## TaB₂(0001) [P6/mmm] on GeTe(100) [Fm3̄m]
ML-r2SCAN+rVV10 results
minimum interfacial distance: 2.6 angstrom

## NbRu(110) [P4/mmm] on Ru(101̄0) [P6₃/mmc]
ML-r2SCAN+rVV10 results
minimum interfacial distance: 2.5 angstrom

## Ti₃B₄(001) [Immm] on C(111) [Fd3̄m]
ML-r2SCAN+rVV10 results
minimum interfacial distance: 1.9 angstrom

## Na₂PtO₂(001) [Immm] on Cu₂SnS₃(010) [Cc]
ML-r2SCAN+rVV10 results
minimum interfacial distance: 2.6 angstrom

## R-3m As(0001) on I-42d AgInS2(110)
ML-r2SCAN+rVV10 results
minimum interfacial distance: 2.7 angstrom

## Ca₂SiO₄(100) [Pnma] on ZrIr₃(111) [Pm3̄m]
ML-r2SCAN+rVV10 results
minimum interfacial distance: 2.1 angstrom

## ZrS₂(0001) [P3̄m1] on Dy₂O₃(110) [Ia3̄]
ML-r2SCAN+rVV10 results
minimum interfacial distance: 2.7 angstrom

## Ni₂B(110) [I4/mcm] on PtCoO₂(0001) [R3̄m]
ML-r2SCAN+rVV10 results
minimum interfacial distance: 2.3 angstrom

## Im-3m W(110) on R-3m Bi2Te2S(0001)
ML-r2SCAN+rVV10 results
minimum interfacial distance: 2.7 angstrom

## Pnma Ni2Si(101) on Fm-3m TaN(100)
ML-r2SCAN+rVV10 results
minimum interfacial distance: 2.0 angstrom

## P63/mmc Zr3Al3C5(0001) on I4/mcm Ta5Ge3(101)
ML-r2SCAN+rVV10 results
minimum interfacial distance: 2.4 angstrom

## HfSiS(001) [P4/nmm] on W(110) [Im3̄m]
ML-r2SCAN+rVV10 results
minimum interfacial distance: 2.4 angstrom